Surrogate-model predictions

1. silicon, tellurium on the silicon site next to a Li_i interstitial: ML-estimated HSE06 (remark: shallow levels aren't counted) thermodynamic charge transition level (+2/+1) from the valence band 0.34 eV
2. quartz-type GeO2, Se-on-O substitution next to an interstitial Cr atom: ML-estimated HSE06 (remark: shallow levels aren't counted) transition level above valence band (+4/+3) 0.11 eV
3. HfZrO4 (space group Pc), first-neighbour pair formed by the Te_O substitutional defect and the O monovacancy, an ordered alloy: surrogate HSE06 (remark: shallow levels aren't counted) transition level above valence band (+2/+1) 4.07 eV
4. α-Al2O3, nearest-neighbour configuration of the Zn_Al substitutional defect and Br occupying one O site: estimated HSE06 (remark: shallow levels aren't counted) +3/+2 charge-state transition energy above the VBM 0.03 eV
5. alpha-quartz SiO2 (space group P3221), Al at a Si site next to Sr on the Si site: estimated HSE06 (remark: shallow levels aren't counted) +2/+1 level relative to the VBM 0.22 eV
6. monoclinic ZrO2, complex of Ba at a Zr site and Te replacing an O atom: ML-HSE06 (remark: shallow levels aren't counted) thermodynamic 0/-2 level above the valence band 2.5 eV
7. bulk hexagonal BN, Si on B's site next to interstitial Li: ML-estimated HSE06 (remark: shallow levels aren't counted) ε(+1/0) above the valence band maximum 2.53 eV
8. InGaZnO4 (space group P2/m), Na-on-Ga substitution as a nearest neighbour of a vacant In site, an ordered alloy: estimated HSE06 (remark: shallow levels aren't counted) thermodynamic -1/-2 level above the valence band 1.52 eV
9. beta-Ga2O3 (space group C2/m), K on Ga's site next to Ti on Ga's site: ML-estimated HSE06 (remark: shallow levels aren't counted) +1/0 level, VBM-referenced 1.08 eV
10. wurtzite AlN, Mn_Al-Na_i pair: estimated HSE06 (remark: shallow levels aren't counted) transition level above valence band (+1/0) 1.71 eV
11. monoclinic HfO2 (space group P21/c), Sc_Hf-Si_Hf pair: ML-predicted HSE06 (remark: shallow levels aren't counted) 0/-1 charge-state transition energy above the VBM 0.98 eV
12. MgO (space group Fm-3m), Y at a Mg site next to an extra, interstitial F atom: estimated HSE06 (remark: shallow levels aren't counted) energy of the +1/0 transition above the valence band top 0.63 eV
13. wurtzite GaN, nearest-neighbor pair of the N vacancy and Ta replacing a Ga atom: estimated HSE06 (remark: shallow levels aren't counted) 0/-1 charge-state transition energy above the VBM 3.11 eV
14. diamond (C), Co_i-Cu_i pair: ML-estimated HSE06 (remark: shallow levels aren't counted) transition level above valence band (0/-1) 5.06 eV
15. 4H-SiC, 1NN complex of one Na atom in an interstitial position with the Sb-on-C substitution: ML-HSE06 (remark: shallow levels aren't counted) transition level for +2/0 relative to the VBM 3 eV
16. molybdenite (molybdenum disulfide) (space group #194), pair made of vanadium in an interstitial position and a Ta dopant on a Mo site: ML-estimated HSE06 hybrid DFT (remark: shallow levels aren't counted) (+/0) CTL above the VBM 1.23 eV
17. zinc-blende BAs, one W atom in place of a host B atom adjacent to a single Ga atom replacing B: surrogate HSE06 (remark: shallow levels aren't counted) energy of the +1/0 transition above the valence band top 1.35 eV
18. Si2N2O (space group Cmc21), O_N-Ni_i pair: estimated HSE06 (remark: shallow levels aren't counted) position of the 0/-1 level above the VBM 4.21 eV
19. β-Si3N4, 1NN complex of B occupying one Si site with substitutional Ga on the Si site: estimated HSE06 (remark: shallow levels aren't counted) E(-1/-2) − E_VBM 1.65 eV
20. hexagonal La2O3 (space group P-3m1), substitutional Zn on the La sublattice paired with interstitial Cr: estimated HSE06 (remark: shallow levels aren't counted) -1/-2 charge-state transition energy above the VBM 4.7 eV
21. zinc-blende GaAs, Ga vacancy in the first coordination shell of Ta on the Ga sublattice: ML-HSE06 (remark: shallow levels aren't counted) thermodynamic -1/-2 level above the valence band 1.17 eV
22. bixbyite Y2O3, single Zn atom replacing Y immediately neighbouring the Si-on-Y substitution: surrogate HSE06 (remark: shallow levels aren't counted) transition level above valence band (-2/-4) 5.46 eV
23. sphalerite zinc telluride, interstitial vanadium adjacent to interstitial chromium: surrogate HSE06 (remark: shallow levels aren't counted) transition level above valence band (+1/0) 1.79 eV
24. rutile SnO2, Ca_Sn-N_O pair: ML-estimated HSE06 (remark: shallow levels aren't counted) thermodynamic charge transition level (+4/+3) from the valence band 0.6 eV